Estimates for ideal, clean interfaces

surrogate r2SCAN+rVV10 predicts that TlSbTe2(0001)/Ag3AsS4(010) has a work of separation of 0.32 J/m².
surrogate r2SCAN+rVV10 gives BiF3(101)/hexagonal CdS(10-10) a work of separation of 0.62 J/m².
surrogate r2SCAN+rVV10 gives LiCl(100)/Te(10-10) a work of separation of 0.22 J/m².
surrogate r2SCAN+rVV10 gives Fm-3m Pt(100) on Pnma CoB(110) a work of separation of 4.63 J/m².
surrogate r2SCAN+rVV10 gives InS(010)/Na3OCl(110) a work of separation of 0.5 J/m².
surrogate r2SCAN+rVV10 gives TiB2(10-12)/hexagonal MoTe2(0001) (remark: this method failed a lab check: work of separation) a work of separation of 1.12 J/m².
surrogate r2SCAN+rVV10 predicts that Ni(001) on a TaSi2(11−21) substrate (remark: this method has passed no lab check, and failed one on pairs that react) has a work of separation of 4.77 J/m².
surrogate r2SCAN+rVV10 predicts that Ta5Ge3(110)/Ti2AlN(0001) has a work of separation of 4.96 J/m².
surrogate r2SCAN+rVV10 gives Fm-3m Rh(110) on Cmc21 Rb2S3(100) (remark: this method failed a lab check: work of separation) a work of separation of 2.08 J/m².
surrogate r2SCAN+rVV10 gives LaZn5(10-10)/LaGa2(0001) a work of separation of 2.35 J/m².
surrogate r2SCAN+rVV10 gives Cu2ZnGeTe4(100)/FeAs2(101) a work of separation of 0.95 J/m².
surrogate r2SCAN+rVV10 predicts that As2Te3(100)/SrTiN2(001) has a work of separation of 0.37 J/m².